Learned estimates of DFT results for materials that may not exist:

Calculations on the a-SiO2/a-HfO2 interface with Ra–Mg oxide interlayer (cation ratio 50:50, total cation dose 10.9×10¹⁴ cm⁻²) with ML-DFT (r2SCAN) (remark: a learned potential made the glass; this method failed a lab check; the HfO2 is largely crystalline) yield a threshold shift of -0.81 V. With ML-r2SCANh, we obtain for Ca4O(AsO4)2 (P2_1/c, monoclinic) an electronic permittivity of 2.9. Calculations on two-layer CuS with ML-r2SCAN+rVV10 (remark: this method failed a lab check) yield a work of separation of 0.38 J/m². Calculations on Zn0.375Cd0.625Se/Al0.375Ga0.625P, pseudomorphic on InP(110) with ML-HSE06 with spin–orbit coupling (remark: this method failed a lab check) yield a hole barrier from the first layer into the second of -0.5 eV. Calculations on a film of DyNiSb(110) on Sr2NBr(10-14) with ML-r2SCAN+rVV10 (remark: this method failed a lab check) yield a work of separation of 1.0 J/m². Calculations on PbTiO3/SrZr0.25Ti0.75O3, pseudomorphic on LSAT(001) with an ML model of a dielectric-dependent hybrid with spin–orbit coupling (remark: this method failed a lab check) yield an electron barrier from the first layer into the second of 0.1 eV. With ML-DFT (r2SCAN), we obtain for the BP(110)/LaRu2 interface an interface energy of -0.3 J/m². With ML-DFT (r2SCAN), we obtain for MgRh2Al3 (Cmcm, orthorhombic) a phonon-limited resistivity at 300 K of 15 μΩ cm. With ML-r2SCAN+rVV10, we obtain for Y4Cd2SO7 (P1, triclinic) (remark: without LO-TO splitting) a top optical phonon of 583 cm-1. Calculations on the Ga2AsP(110)/ScNi2 interface with ML-DFT (r2SCAN) yield an interface energy of 0.1 J/m². Calculations on crystalline Ti3Zn deposited on SiO2 with ML-DFT (r2SCAN) (remark: a learned potential made the glass; this method failed a lab check) yield an effective work function of 3.8 eV. With ML-DFT (r2SCAN), we obtain for Rh4Cr3Ni (Pmmm, orthorhombic) a bulk modulus of 201 GPa. Calculations on the AlSb(110)/YCu2 interface with ML-DFT (r2SCAN) yield an interface energy of -0.3 J/m². Calculations on the (100) surface plane of LiZn2AlS4 (Pmn2_1, orthorhombic) (from the bulk band edges) with ML-hybrid DFT (HSE06) yield an ionization energy of 7.1 eV. Calculations on the (11-20) surface plane of SrRu6Ge2 (R-3m, rhombohedral) with ML-DFT (r2SCAN) yield an adsorption energy of O by r2SCAN of -1.2 eV. With ML-hybrid DFT (HSE06), we obtain for substitutional antimony on the oxygen site in lithium orthogermanate (Cmcm, orthorhombic) (remark: further charges may be stable) a transition level above valence band (0/-1) of 4.1 eV.